Estimated by a model fitted to DFT

We ran ML-r2SCAN+rVV10 on F-43m GaP(110) on Pnna SnWO4(010) and found that its work of separation is 0.4 J/m². We ran ML-r2SCAN+rVV10 on Fddd TiSi2(001) covered by Pm-3m ScAl3(111) and found that its work of separation is 2.94 J/m². When Fm-3m CaF2(110) covered by P213 CoSi(110) is calculated with ML-r2SCAN+rVV10 (remark: this method failed a lab check: work of separation), the work of separation is 0.52 J/m². We ran ML-r2SCAN+rVV10 on R-3c TeO3(01-12) covered by Fm-3m Cs2PtCl6(110) and found that its work of separation is 0.35 J/m².